About these data: all values are estimated by a machine-learned model of the named method and are neither calculated nor measured. Some random noise has been added.

Checked the ML-DFT-HSE06 binding energy for neutral defects (positive means attraction) for a Ti–P defect pair (Ti_{Y}–P_{Y}) in cubic yttrium oxide (No. 206) and got about 1.28 eV.
Question: For interstitial Pd at the buried interface of Pt2Ga3-covered Si(111) (remark: an idealized interface), what is the segregation energy per atom (most stable interface position minus a position inside the semiconductor) in ML-DFT-r2SCAN? Answer: -1.13 eV.
Within ML-DFT-HSE06, the complex binding energy (positive = bound) for neutral defects for the Bi_As–Hf_i pair in cubic BAs (F-43m) comes to 0.3 eV.
When S substituting for Ge at the interface of Zr3Au (relaxed from COD 1510331) on Ge(100) (remark: an idealized interface) is treated with ML-DFT-r2SCAN, the interface segregation energy (lowest-energy interface site minus semiconductor bulk site) is about -3.65 eV.
Within the ML-DFT-r2SCAN approximation, the segregation energy (best interface site versus semiconductor bulk, negative values favour pile-up) for C on the Si sublattice at the interface between Zr5Pb3 and Si(100) (remark: an idealized interface) takes the value about -0.9 eV.
Here the pair binding energy (energy released on pairing) for neutral defects for a Mo dopant on a Ga site adjacent to a F interstitial defect in zincblende gallium antimonide (F-43m) is given by ML-DFT-HSE06 as about 1.62 eV.
Density functional theory with ML-DFT-r2SCAN puts the interface segregation energy (referenced to the dopant inside the semiconductor, negative if the best interface site attracts it) for the Co_i defect sitting between the ZrGe film and the Si(100) surface (remark: an idealized interface) at about -2.6 eV.
ML-r²SCAN+rVV10 | the Zn(0001)/Ta2C(01-12) junction incorporating 3.3 atoms of O per square nanometre (remark: this method has passed no lab check, and failed one on pairs that react) | work of separation | 2.0 J m⁻²
The entry for the Na interstitial at the buried interface of Tl-covered Si(100) (remark: an idealized interface) records the ML-DFT-r2SCAN segregation energy per atom (most stable interface position minus a position inside the semiconductor) as about -2.4 eV.
With the ML-DFT-HSE06 functional, the binding energy (positive if they attract) (between neutral defects) for Hf on Al's site next to interstitial Pd in theta-Al2O3 (C2/m) works out to about 1.6 eV.
The predicted E$_{b}$ (energy released on pairing) for neutral pair from neutral constituents for a defect pair of a niobium interstitial defect and a manganese interstitial defect in ZnTe, using ML-DFT-HSE06, is 2.40 eV.
System: Au(111) on W2C(111) with S at a coverage of 0.38 ML trapped beneath the film (remark: this method has passed no lab check, and failed one on pairs that react); functional: ML-r²SCAN+rVV10; work of adhesion (energy per area to part the interface into relaxed surfaces, leaving the impurity where the energy is lower): about 1.15 J m⁻².
At the ML-DFT-HSE06 level, the complex binding energy (sum of the two neutral formation energies minus that of the neutral pair) for a pair of adjacent defects in WSe2 monolayer comprising an extra Al atom on the monolayer and the W adatom is 0.5 eV.
Modelling the complex formed by a substitutional O dopant and a substitutional W dopant in diamond cubic Si with ML-DFT-HSE06, one finds that the binding energy E<sub>b</sub> (positive = bound) for neutral pair from neutral constituents is 2.7 eV.
Turning to a single N interstitial at an interface site in the Pt2Sn3/Si(100) stack (remark: an idealized interface), the ML-DFT-r2SCAN interface segregation energy (lowest-energy interface site minus semiconductor bulk site) amounts to -2.0 eV.
Applied to the Sb-Zn pair (Sb_S–Zn_i) in tungstenite (WS2) (P6_3/mmc, #194), ML-DFT-HSE06 gives the Eb (positive means attraction) for neutral pair from neutral constituents as 1.1 eV.
